Estimates for ideal, clean interfaces

At the ML-r2SCAN+rVV10 level, P-3m1 NiTe2(0001) on R-3m Ca2AsI(0001) (remark: this method failed a lab check: work of separation) shows a work of separation of 0.16 J/m².
At the ML-r2SCAN+rVV10 level, the Cu(100) (Fm-3m)/NaBr(100) (Fm-3m) interface (remark: this method failed a lab check: work of separation) shows a work of separation of 0.45 J/m².
According to ML-r2SCAN+rVV10, the TaMoN(001) (P4/nmm)/TbHg(110) (Pm-3m) interface has a work of separation of 2.08 J/m².
According to ML-r2SCAN+rVV10, Ccce AuSn4(010) on F-43m TmNiSb(100) (remark: this method failed a lab check: work of separation) has a work of separation of 1.94 J/m².
According to ML-r2SCAN+rVV10, Ag(111) on top of ilmenite-type ZnTiO₃(10−14) (remark: this method failed a lab check: a work of adhesion's change between two substrates) has a work of separation of 0.79 J/m².
At the ML-r2SCAN+rVV10 level, Fd-3m LaRh2(111) on P21/c Pt5Se4(001) shows a work of separation of 2.29 J/m².
At the ML-r2SCAN+rVV10 level, Fm-3m Cu(100) on I-42m Cu2ZnGeS4(001) (remark: this method failed a lab check: work of separation) shows a work of separation of 1.25 J/m².
At the ML-r2SCAN+rVV10 level, P21/m Ta2Se3(10-1) on Cmc21 Si2N2O(110) (remark: this method failed a lab check: work of separation) shows a work of separation of 0.56 J/m².
According to ML-r2SCAN+rVV10, the LaGaO₃(100) (Pnma)/NdAlO₃(10-14) (R-3c) interface has a work of separation of 3.3 J/m².
According to ML-r2SCAN+rVV10, the YFeO₃(001) (Pnma)/RbO(011) (Immm) interface has a work of separation of 0.48 J/m².
At the ML-r2SCAN+rVV10 level, the Ta₂N(10-10) (P-31m)/TiS₃(10-1) (P2₁/m) interface (remark: this method failed a lab check: work of separation) shows a work of separation of 2.64 J/m².
According to ML-r2SCAN+rVV10, the LaOCl(001) (P4/nmm)/Ba₂MgWO₆(100) (Fm-3m) interface has a work of separation of 0.61 J/m².
At the ML-r2SCAN+rVV10 level, the ScVO₄(110) (I4₁/amd)/MgSb₂O₆(001) (P4₂/mnm) interface shows a work of separation of 1.17 J/m².
According to ML-r2SCAN+rVV10, the LaPt₂(111) (Fd-3m)/Pd₂Ge(11-21) (P-62m) interface has a work of separation of 2.77 J/m².
According to ML-r2SCAN+rVV10, the ZrO₂(110) (Fm-3m)/Bi₄Ge₃O₁₂(110) (I-43d) interface has a work of separation of 1.93 J/m².
At the ML-r2SCAN+rVV10 level, P-6m2 TaN(10-10) on Pnma ZrPtGe(001) shows a work of separation of 1.75 J/m².